Properties predicted by machine learning for real and hypothetical materials (not first-principles results)

When Ta6Co5La [Immm] is calculated with ML-r²SCAN, the plasma frequency is 2.72 eV.
When GaAg<sub>2</sub>Ba<sub>2</sub> [Cmmm] is calculated with ML-r²SCAN, the plasma frequency is 3.69 eV.
When Sn<sub>4</sub>Ga<sub>3</sub>ZnMg<sub>15</sub>Hf [Pmma] is calculated with ML-r²SCAN, the plasma frequency is 3.32 eV.
When Ga<sub>9</sub>ZrSc<sub>2</sub> [P4/mmm] is calculated with ML-r²SCAN, the plasma frequency is 6.17 eV.
We ran ML-r²SCAN on Pd<sub>3</sub>Ni<sub>10</sub>Cu<sub>2</sub>Ca<sub>5</sub>Sr<sub>5</sub> [P4/mmm] and found that its plasma frequency is 2.40 eV.
When InIrSc<sub>2</sub> [Fm-3m] is calculated with ML-r²SCAN, the plasma frequency is 4.21 eV.
When Fe4Pt [I4/m] is calculated with ML-r2SCAN, from the Fermi surface, the mean plasma frequency is 5.95 eV.
We ran ML-r2SCAN+rVV10 on Y<sub>8</sub>CAs<sub>3</sub>Te<sub>4</sub> [R-3m] and found that its plasma frequency is 3.32 eV.